Q: What does ML-r2SCAN, against HSE06's band edges give for Co in an interstitial position (Co_{i}) in As2BeSi [I-42d]?
A: The deepest defect level measured from the nearest band edge is 0.57 eV.

Q: What does ML-r2SCAN+rVV10, against HSE06's band edges give for a N substitutional on Te (N_{Te}) in ordered Hg0.25Zn0.75Te [Pmn21]?
A: The deepest defect level measured from the nearest band edge is 0.228 eV.

Task: estimate the ML-r2SCAN, against HSE06's band edges result for an O-site vacancy (V_{O}) in Ba4O6Zr [R-3c].
Answer: deepest defect level measured from the nearest band edge 1.47 eV

Task: estimate the ML-r2SCAN+rVV10, against HSE06's band edges result for N in an interstitial position (N_{i}) in AsIn7P6 [Cmc21].
Answer: deepest defect level measured from the nearest band edge 0.402 eV

Task: estimate the ML-r2SCAN+rVV10, against HSE06's band edges result for Hf on In's site in InSb [P63mc].
Answer: deepest defect level measured from the nearest band edge 0.090 eV

Task: estimate the ML-r2SCAN, against HSE06's band edges result for As on O's site in In2Ti4O11 [C2/c].
Answer: deepest defect level measured from the nearest band edge 1.47 eV

Q: What does ML-r2SCAN+rVV10, against HSE06's band edges give for Cl in an interstitial position (Cl_{i}) in AlIn2P3 [Cmc21]?
A: The deepest defect level measured from the nearest band edge is 0.78 eV.

Q: What does ML-r2SCAN+rVV10, against HSE06's band edges give for N in an interstitial position (N_{i}) in BaS3Sn2 [P21/m]?
A: The deepest defect level measured from the nearest band edge is 0.81 eV.

Task: estimate the ML-r2SCAN, against HSE06's band edges result for a B substitutional on O (B_{O}) in O2W [P-6m2].
Answer: deepest defect level measured from the nearest band edge 0.58 eV

Task: estimate the ML-r2SCAN, against HSE06's band edges result for Cu in an interstitial position (Cu_{i}) in In2O5Sn [Cmcm].
Answer: deepest defect level measured from the nearest band edge 0.91 eV

Q: What does ML-r2SCAN, against HSE06's band edges give for a Sn substitutional on Bi (Sn_{Bi}) in α-BiNbO4?
A: The deepest defect level measured from the nearest band edge is 1.88 eV.

Task: estimate the ML-r2SCAN, against HSE06's band edges result for interstitial Ru in Zr3SnO8 [P-43m].
Answer: deepest defect level measured from the nearest band edge 2.70 eV

Q: What does ML-r2SCAN, against HSE06's band edges give for C in an interstitial position (C_{i}) in O6Sc3Y [P21/m]?
A: The deepest defect level measured from the nearest band edge is 1.87 eV.

Task: estimate the ML-r2SCAN+rVV10, against HSE06's band edges result for a Ta substitutional on Te (Ta_{Te}) in In2Se4Te [I4/m].
Answer: deepest defect level measured from the nearest band edge 0.93 eV

Q: What does ML-r2SCAN, against HSE06's band edges give for a P substitutional on S (P_{S}) in ordered Mg0.25Cd0.25Zn0.5S [I-4]?
A: The deepest defect level measured from the nearest band edge is 1.32 eV.

Q: What does ML-r2SCAN+rVV10, against HSE06's band edges give for a Ni substitutional on Ag (Ni_{Ag}) in Ag2GeHgSTe3 [Cm]?
A: The deepest defect level measured from the nearest band edge is 0.200 eV.